Surrogate-model predictions

compound  theory  remark  W_sep [J/m²]
Fd-3m NdPt2(111) on C2/c SrAl4O7(100)  ML-r2SCAN+rVV10  this method failed a lab check: work of separation  1.8